Machine-learning estimates, not calculations

Within ML-HSE06, the Na-on-Hf substitution and Mg at a site normally held by Hf side by side in Hf0.5Zr0.5O2 in hafnia's polar orthorhombic form, with Hf and Zr in alternate (001) planes is found to have a binding energy for Mg_Hf(+1) + Na_Hf(0) → Mg_Hf–Na_Hf(+1) of 1.39 eV.
Cd on Al's site next to Ga on Al's site in wurtzite AlN was studied in estimated HSE06, where its Fermi-level-dependent binding energy at mid-gap equals -0.02 eV.
Nb on Si's site next to Si on C's site in 4H-SiC was studied in ML-estimated HSE06, where its association energy for Nb_Si(+1) + Si_C(0) → Nb_Si–Si_C(+1) equals 0.66 eV.
Within ML-predicted HSE06, interstitial Cu next to interstitial F in monoclinic HfO2 is found to have a fixed-charge binding energy (q = +1) of 0.86 eV.
Within ML-predicted HSE, Te on Si's site next to interstitial vanadium (V, which isn't a vacancy) in diamond cubic Si (space group Fd-3m) is found to have a pair binding energy (neutral defects, > 0 is attractive) of 0.98 eV.
The B_Al-La_Al complex in θ-Al2O3 was studied in ML-predicted HSE06, where its binding energy (positive if they attract) (between neutral defects) equals 0.54 eV.
Within ML-predicted HSE06, the nearest-neighbour configuration of substitutional Nb on the Ga site and the Ca-on-Ga substitution in β-Ga2O3 is found to have a complex binding energy, Ca_Ga(-1) + Nb_Ga(0) → Ca_Ga–Nb_Ga(-1) of 0.12 eV.
The Be_Al-In_La pair in rhombohedral perovskite LaAlO3 was studied in estimated HSE06, where its reaction energy gain for Be_Al(-1) + In_La(0) → Be_Al–In_La(-1) equals 0.11 eV.